Estimates for ideal, clean interfaces

We ran surrogate r2SCAN+rVV10 on ScAl3(110) covered by Sn(101) and found that its ideal work of separation is 1.93 J/m2.